Surrogate-model predictions

[estimated HSE06] GeO2 (P3121), C(O) diffusing via V(O) in charge state +2, α-quartz: migration barrier = 2.67 eV